Formula	Space group	Case	Method	Remark	Result
MgY2TeSe3	Pmm2, orthorhombic	silicon atom occupying an yttrium lattice site, optimal growth conditions for forming the defect	ML-r²SCAN+rVV10 with HSE06 band edges	further charges may be stable	formation energy with the Fermi level at midgap 1.25 eV
AlSnO4B	Pnma, orthorhombic	(012) facet	ML-r2SCAN	-	valence band maximum below the vacuum level 5.77 eV
ordered Ba0.5Sr0.5La2CoO5	R3, rhombohedral	-	ML-r²SCAN+U	without LO-TO splitting	highest-frequency Γ mode without LO–TO splitting 604 cm^-1
C17H20GaPS	P-1, triclinic	-	ML-r²SCAN+rVV10	-	formation enthalpy -0.04 eV/atom
amorphous Sb30Ge10As5Se55	-	-	ML-r²SCAN+rVV10	a learned potential made the glass	formation energy per atom -0.14 eV/atom
VP4/α-Ga2O3 (0001)	-	-	ML-r2SCAN	-	interface energy 1.01 J m-2
TiZr2Sc5N8	R-3m, rhombohedral	-	ML-r2SCAN	-	formation enthalpy -2.13 eV/atom
V2AlMgBaF11	P312, trigonal	-	ML-r²SCAN+U	-	shear modulus 25.8 GPa
Ti3RhCo4Sn3Si	P-43m	-	ML-r2SCAN	-	compression modulus 158 GPa
orthorhombic ZrGe2 (010)/tetragonal Ba2ZnN2 (001) stack	-	-	ML-r²SCAN+rVV10	this method failed a lab check	W_sep 1.42 J m-2
hexagonal MgTe (10-10)/orthorhombic V2B3 (010) stack	-	-	ML-r²SCAN+rVV10	this method failed a lab check	W_sep 1.82 J m-2
Au (100)/1L MoSSe (Se side down) contact	-	-	ML-r²SCAN+rVV10 with HSE06 band edges	this method failed a lab check	φ_Bn 0.94 eV
VN (100)/1L HfS2 contact	-	-	ML-r²SCAN+rVV10 with HSE06 band edges	this method failed a lab check	φ_Bn 0.26 eV
fcc gold	-	dilute W impurity	ML-r2SCAN	-	solution enthalpy referenced to the pure solute element 2.44 eV
ordered CdS0.75Se0.25	P-43m, cubic	-	ML-r²SCAN+rVV10	without LO-TO splitting	highest-frequency Γ mode without LO–TO splitting 276 cm^-1
Mg2CrO2(InO3)	P213	-	ML-r²SCAN+U and HSE06	-	ε_s 9.5
YV3O9	P21/m	F on O's site	an ML model of the study of a defect (r²SCAN, against HSE06's band edges)	further charges may be stable	E_form (mid-gap Fermi level, growth conditions favoring the defect) 0.08 eV
HfMo2 on AlGaN2(000-1)	-	-	ML-r2SCAN	-	interface energy -0.52 J m-2
ZrHg2SeS2	C2/m, monoclinic	-	ML-HSE06, on the structure from r²SCAN	-	ε_∞ (HSE06) 7.86
NdAg2Sn	Fm-3m	-	ML-r2SCAN	-	compression modulus 79 GPa
PbZr0.75Ti0.25O3/PbTiO3 heterojunction, coherently strained to (001)-oriented PbSnO3	-	-	an ML model of a dielectric-dependent hybrid + spin-orbit coupling	this method failed a lab check	conduction-band edge of PbTiO3 above that of PbZr0.75Ti0.25O3 -0.72 eV
Al0.25Ga0.75P/In0.25Al0.75P on GaAs0.125P0.875(001)	-	-	ML-HSE06 + spin-orbit coupling	this method failed a lab check	valence-band edge of Al0.25Ga0.75P above that of In0.25Al0.75P 0.18 eV
RhAgO2	P63/mmc, hexagonal	-	ML-r2SCAN	-	estimated E_g 0.96 eV
Ni (111) on a BP (110) (zinc blende structure) substrate	-	-	ML-r²SCAN+rVV10 with HSE06 band edges	-	φ_Bn 1.37 eV
CoMnBa2K2Cl11	I4mm, tetragonal	-	ML-r²SCAN+U+rVV10	-	electron effective mass 9.8 mₑ
cubic garnet Nd3Li3Te2O12	-	scandium atom occupying a neodymium lattice site	ML-r²SCAN with HSE06 band edges	further charges may be stable; 4f levels left out	(0/-1) thermodynamic transition level above the valence band edge 4.97 eV
NaSb3O4Br2	Amm2	-	ML-r2SCAN	-	hole effective mass m_h* 1.20 mₑ
Hg0.5Cd0.5S/AlP on Ge(110)	-	-	ML-HSE06 + spin-orbit coupling	this method failed a lab check	conduction-band edge of AlP above that of Hg0.5Cd0.5S 1.01 eV
AgSrSb	P63/mmc, hexagonal	strontium vacancy, optimal growth conditions for forming the defect	ML-r²SCAN+rVV10 with HSE06 band edges	further charges may be stable	formation energy with the Fermi level at midgap 0.11 eV
amorphous Sn10Ag12Nb52Se26	-	-	ML-r2SCAN	a learned potential made the glass	static relative permittivity 20.1
CaMgSi2Te2O10	P-1	-	ML-r2SCAN	-	ε_∞ (r2SCAN) 3.52
Na2MnCoF7	P3121	-	ML-r²SCAN+U	-	estimated E_g 1.53 eV